RbNaSe in P4/nmm by ML-r2SCAN+rVV10 => effective hole mass 2.00 m_e
CsGaAs2O7 in P21/c by ML-r2SCAN+U => effective hole mass 7.6 m_e
ordered Al0.875Ga0.125P in F-43m by ML-r2SCAN+rVV10 => effective hole mass 0.64 m_e
C6H6KNaO7 in P-1 by ML-r2SCAN+rVV10 => effective hole mass 10.6 m_e
C12H24Al2F8Na5NdO21 in R32 by ML-r2SCAN+rVV10 => effective hole mass 20.1 m_e
LaNiTeO6 in C2 by ML-r2SCAN+U => effective hole mass 5.1 m_e
Sc3RhO6 in R-3 by ML-r2SCAN+rVV10, without spin-orbit coupling, averaged at 300 K, over all directions => average hole effective mass 4.5 m_e
Zn3O2Se in P1 by ML-r2SCAN+rVV10 => effective hole mass 1.16 m_e
Cs3Pr3USe8 in P1 by ML-r2SCAN+rVV10 => effective hole mass 9.0 m_e
C26H19N3O6 in C2 by ML-r2SCAN+rVV10 => effective hole mass 10.8 m_e
GaAlTa2O8 in I-4 by ML-r²SCAN => effective hole mass 3.3 m_e
BaCr2RuO6 in P-42m by ML-r2SCAN+U => effective hole mass 3.4 m_e
Na2S·5H2O in Cmcm by ML-r²SCAN => effective hole mass 6.7 m_e
BaAgTeF in P4/nmm by ML-r2SCAN+rVV10 => effective hole mass 0.69 m_e
AcLiCr2O8 in P-3m1 by ML-r²SCAN => effective hole mass 2.99 m_e
C22H42N4NiO6 in P-1 by ML-r2SCAN+rVV10 => effective hole mass 20.9 m_e
Al2Tl3Te5At5 in P42/nnm by ML-r2SCAN+rVV10 => effective hole mass 0.66 m_e
RbInO2 in C2/c by ML-r2SCAN+rVV10, without spin-orbit coupling, averaged at 300 K, over all directions => average hole effective mass 4.1 m_e
Cs3Pb2N7O21 in C2/c by ML-r²SCAN => effective hole mass 12.7 m_e
K2TiBr4Cl2 in C2/m by ML-r2SCAN+rVV10 => effective hole mass 1.28 m_e
Ag5Au5S6 in P-1 by ML-r²SCAN => effective hole mass 1.12 m_e
CdMnIn2Cl6 in R-3 by ML-r2SCAN+U+rVV10 => effective hole mass 2.09 m_e
Li3Fe3(AsO4)4 in C2/c by ML-r2SCAN+U => effective hole mass 6.3 m_e
KRbIBrCl4 in Pm by ML-r2SCAN+rVV10 => effective hole mass 4.5 m_e